Surrogate-model predictions

We ran ML-estimated HSE06 on a complex of a Se atom occupying an O lattice site and an Y atom occupying a Hf lattice site in monoclinic HfO2 and found that its binding energy (positive if they attract) (Se_O(+4) + Y_Hf(-1) → Se_O–Y_Hf(+3)) is 1.25 eV.